Estimated by a model fitted to DFT

{"formula": "polar orthorhombic HfO2", "case": "interstitial Li with Sr on the Hf sublattice as its nearest neighbour", "xc": "ML-estimated HSE06", "complex binding energy for total charge -3 [eV]": 0.25}